Surrogate-model predictions for possibly hypothetical materials (not simulated directly)

formula  functional  remark  electron barrier [eV]
titanium ditelluride–1L-PbI₂ interface  ML-r²SCAN+rVV10 with HSE06 band edges  this method failed a lab check  0.78
aluminum (110)–1L-MoSi₂N₄ interface  ML-r²SCAN+rVV10 with HSE06 band edges  this method failed a lab check  0.23
rhodium (111)–1L-PtS₂ interface  ML-r²SCAN+rVV10 with HSE06 band edges  this method failed a lab check  1.30
monolayer WSi2N4 on Td-WTe2  ML-r²SCAN+rVV10 with HSE06 band edges  this method failed a lab check  1.58
Cu₃Au (111)–1L-antimonene interface  ML-r²SCAN+rVV10 with HSE06 band edges  this method failed a lab check  0.71
monolayer HfSe2 on Ti3C2Cl2  ML-r²SCAN+rVV10 with HSE06 band edges  this method failed a lab check  0.23
monolayer SnO on Ti3C2Cl2  ML-r²SCAN+rVV10 with HSE06 band edges  this method failed a lab check  2.50
monolayer PtTe2 on Pt(111)  ML-r²SCAN+rVV10 with HSE06 band edges  this method failed a lab check  1.02
vanadium ditelluride–1L-Sb₂Te₃ interface  ML-r²SCAN+rVV10 with HSE06 band edges  this method failed a lab check  0.31
monolayer MoSe2 on In(001)  ML-r²SCAN+rVV10 with HSE06 band edges  this method failed a lab check  0.53
Nb₂CS₂–1L-ZrNCl interface  ML-r²SCAN+rVV10 with HSE06 band edges  this method failed a lab check  1.11
tantalum carbide (100)–1L-WSe₂ interface  ML-r²SCAN+rVV10 with HSE06 band edges  this method failed a lab check  0.33
thallium (0001)–1L-h-BN interface  ML-r²SCAN+rVV10 with HSE06 band edges  this method failed a lab check  2.17
indium (101)–1L-PbI₂ interface  ML-r²SCAN+rVV10 with HSE06 band edges  this method failed a lab check  -0.26
zirconium (0001)–1L-α-In₂Se₃ (octahedral indium down) interface  ML-r²SCAN+rVV10 with HSE06 band edges  this method failed a lab check  0.40
yttrium (101̄0)–1L-HfS₂ interface  ML-r²SCAN+rVV10 with HSE06 band edges  this method failed a lab check  0.38
cobalt disilicide (111)–1L-GaTe interface  ML-r²SCAN+rVV10 with HSE06 band edges  this method failed a lab check  1.27
platinum ditelluride–1L-BiOBr interface  ML-r²SCAN+rVV10 with HSE06 band edges  this method failed a lab check  -0.28
Pt₃Sn (111)–1L-PbI₂ interface  ML-r²SCAN+rVV10 with HSE06 band edges  this method failed a lab check  0.56
monolayer SnS2 on Fe(100)  ML-r²SCAN+rVV10 with HSE06 band edges  this method failed a lab check  0.61
monolayer h-BN on Bi(01-12)  ML-r²SCAN+rVV10 with HSE06 band edges  this method failed a lab check  2.90
monolayer ZrNCl on Cr(100)  ML-r²SCAN+rVV10 with HSE06 band edges  this method failed a lab check  -0.17
nickel disilicide (111)–1L-GeS interface  ML-r²SCAN+rVV10 with HSE06 band edges  this method failed a lab check  1.12
chromium (110)–1L-TiS₃ interface  ML-r²SCAN+rVV10 with HSE06 band edges  this method failed a lab check  -0.05